Predictions of a model fitted to DFT for possibly hypothetical materials.

When bilayer AlTe is calculated with ML-r2SCAN+rVV10 (remark: this method failed a lab check), the separation energy per unit area is 0.215 J/m^2. We ran ML-r2SCAN+U on the scandium tin oxide Sc2Sn2O5 in P2/c and found that its G-modulus is 28.5 GPa. When the interchange of one As atom and one Sb atom in ordered AlSb0.75As0.25 in P-43m (charge: 0) is calculated with ML-r2SCAN+rVV10, the formation energy of a pair of neighbouring anti-site defects is -0.15 eV. When the calcium vanadium osmium oxide Ca15V16OsO48 in R3 is calculated with ML-B3LYP, the estimated bandgap is 1.25 eV. When glassy silicon tin gallium indium oxide (Si0.4Sn0.23Ga0.19In0.18O1.815) is calculated with ML-r²SCAN (remark: a learned potential made the glass), the ε(0) is 9.1. When Tb2ZnMnO6 in P21/c is calculated with ML-r2SCAN+U (remark: without LO-TO splitting), the highest optical phonon frequency at Γ is 659 cm-1. We ran ML-r²SCAN on a (10-10)-oriented surface of potassium molybdenum oxide KMoO3 in P6_3/mmc and found that its specific surface energy is 0.69 J/m^2. When RuSi2O6 in I4/mmm is calculated with ML-r²SCAN, the estimated bandgap is 0.49 eV. We ran ML-r²SCAN on intermetallic AgNiRu2 in P4/mmm and found that its G-modulus is 86 GPa. When the (010) surface of C2H8Cl2CuN4 in C2/c (from the bulk band edges) is calculated with ML-r2SCAN+rVV10, the IP is 6.20 eV. When SiSe2(010) covered by CuAu3(100) is calculated with ML-r2SCAN+rVV10 with HSE06 band edges (remark: this method failed a lab check), the Schottky barrier Φn is 0.55 eV. When V_Cu in calcium copper telluride Ca2Cu2Te3 in P-3m1 (optimal growth conditions for forming the defect) is calculated with ML-r2SCAN with HSE06 band edges (remark: further charges may be stable), the formation energy with the Fermi level at midgap is -0.63 eV. We ran ML-r2SCAN+U on the sodium copper titanium oxide Na2CuTiO4 in C2/c (remark: without LO-TO splitting) and found that its highest optical phonon frequency at Γ is 664 cm-1. We ran ML-HSE06 + spin-orbit coupling on the Al0.125Ga0.875As0.375Sb0.625–GaP heterointerface, coherently strained to (110)-oriented InP (remark: this method failed a lab check) and found that its band offset VBM(first layer) − VBM(second layer) is 0.60 eV. When ordered Cs1.5K0.5PtS4 in Cc is calculated with ML-r2SCAN+rVV10 and PBEsol+U, the ion-clamped dielectric constant is 5.50. We ran ML-r2SCAN+rVV10 on glassy Te-Sb-S (38 at.% Sb and 14 at.% S, balance Te) (remark: a learned potential made the glass) and found that its E_form is -0.04 eV/atom.